Estimated by a model fitted to DFT

{"compound": "tetragonal yttrium disilicide (001) deposited on titanium trialuminide (001)", "method": "surrogate r2SCAN+rVV10", "work of separation [J/m²]": 3.9}
{"compound": "titanium monosilicide (001) deposited on Cu2HgSiSe4(110)", "method": "surrogate r2SCAN+rVV10", "remark": "this method failed a lab check: work of separation", "work of separation [J/m²]": 1.2}
{"compound": "silver subfluoride (01-11) deposited on TiTc(100)", "method": "surrogate r2SCAN+rVV10", "work of separation [J/m²]": 3}
{"compound": "cesium hexachloroplatinate (111) deposited on CaCd2P2(0001)", "method": "surrogate r2SCAN+rVV10", "work of separation [J/m²]": 0.5}
{"compound": "lead(001) deposited on Ta-terminated ditantalum boride (001)", "method": "surrogate r2SCAN+rVV10", "remark": "this method has passed no lab check, and failed one on pairs that react", "work of separation [J/m²]": 2.4}
{"compound": "LiPd(10-11) deposited on zirconium disilicide (010)", "method": "surrogate r2SCAN+rVV10", "work of separation [J/m²]": 3.5}
{"compound": "bismuth(01-12) deposited on hafnium diselenide (0001)", "method": "surrogate r2SCAN+rVV10", "remark": "this method failed a lab check: work of separation", "work of separation [J/m²]": 0.3}
{"compound": "Zr2Ni(101) deposited on zinc germanium phosphide (110)", "method": "surrogate r2SCAN+rVV10", "remark": "this method failed a lab check: work of separation", "work of separation [J/m²]": 3.3}
{"compound": "sodium yttrium sulfide (10-14) deposited on strontium stannate (010)", "method": "surrogate r2SCAN+rVV10", "work of separation [J/m²]": 2.1}
{"compound": "CaAgP(10-10) deposited on RbSmO2(0001)", "method": "surrogate r2SCAN+rVV10", "work of separation [J/m²]": 0.4}
{"compound": "calcium(111) deposited on Zr-terminated strontium zirconate (101)", "method": "surrogate r2SCAN+rVV10", "remark": "this method failed a lab check: a work of adhesion's change between two substrates", "work of separation [J/m²]": 1.2}
{"compound": "Pnma SnS(100) on Fddd RuAl2(001)", "method": "surrogate r2SCAN+rVV10", "work of separation [J/m²]": 1.2}
{"compound": "Im-3m Na(111) on P3121 BaZnO2(10-10)", "method": "surrogate r2SCAN+rVV10", "remark": "this method failed a lab check: work of separation", "work of separation [J/m²]": 1.2}
{"compound": "MgO2H2(0001) deposited on La2Pd2O5(110)", "method": "surrogate r2SCAN+rVV10", "work of separation [J/m²]": 1}
{"compound": "molybdenum mononitride (11-20) deposited on osmium diphosphide (010)", "method": "surrogate r2SCAN+rVV10", "remark": "this method failed a lab check: work of separation", "work of separation [J/m²]": 3}
{"compound": "platinum(111) deposited on potassium(100)", "method": "surrogate r2SCAN+rVV10", "work of separation [J/m²]": 1.8}
{"compound": "Pm-3m BaSnO3(110) on R-3m NaInSe2(11-20)", "method": "surrogate r2SCAN+rVV10", "work of separation [J/m²]": 1.4}
{"compound": "monoclinic molybdenum dioxide (100) deposited on gallium phosphate (0001)", "method": "surrogate r2SCAN+rVV10", "remark": "this method failed a lab check: work of separation", "work of separation [J/m²]": 2.1}
{"compound": "P63/mmc Pt2Si3(0001) on R3m InSe(0001)", "method": "surrogate r2SCAN+rVV10", "remark": "this method failed a lab check: work of separation", "work of separation [J/m²]": 0.8}
{"compound": "Fm-3m Fe3Si(111) on Fm-3m Rh(111)", "method": "surrogate r2SCAN+rVV10", "work of separation [J/m²]": 4.7}
{"compound": "YGe(010) deposited on arsenic(0001)", "method": "surrogate r2SCAN+rVV10", "work of separation [J/m²]": 1.2}
{"compound": "palladium(100) deposited on strontium fluoride (110)", "method": "surrogate r2SCAN+rVV10", "remark": "this method failed a lab check: work of separation", "work of separation [J/m²]": 0.7}
{"compound": "nickel(001) deposited on B-terminated aluminum diboride (0001)", "method": "surrogate r2SCAN+rVV10", "remark": "this method has passed no lab check, and failed one on pairs that react", "work of separation [J/m²]": 4.4}
{"compound": "gold(111) deposited on Pd3Sn(111)", "method": "surrogate r2SCAN+rVV10", "work of separation [J/m²]": 2.4}
{"compound": "Pnma PtGe(001) on F-43m AlP(100)", "method": "surrogate r2SCAN+rVV10", "remark": "this method failed a lab check: work of separation", "work of separation [J/m²]": 1.6}
{"compound": "Pt3Ge(211) deposited on TbHg(110)", "method": "surrogate r2SCAN+rVV10", "work of separation [J/m²]": 3.3}
{"compound": "gallium selenide (0001) (P63/mmc) deposited on SiC2N4(110)", "method": "surrogate r2SCAN+rVV10", "work of separation [J/m²]": 0.1}
{"compound": "Nb3B4(001) deposited on Ta4N5(100)", "method": "surrogate r2SCAN+rVV10", "work of separation [J/m²]": 3.3}
{"compound": "iron monostannide (0001) deposited on TmTl(111)", "method": "surrogate r2SCAN+rVV10", "work of separation [J/m²]": 2.7}
{"compound": "triiron silicide (110) deposited on SrTl(111)", "method": "surrogate r2SCAN+rVV10", "work of separation [J/m²]": 1.7}
{"compound": "Pnma TcP3(100) on Cc Ga2Se3(010)", "method": "surrogate r2SCAN+rVV10", "work of separation [J/m²]": 0.9}
{"compound": "cobalt monosilicide (111) deposited on 4H silicon carbide (0001)A", "method": "surrogate r2SCAN+rVV10", "remark": "this method failed a lab check: work of separation", "work of separation [J/m²]": 5.2}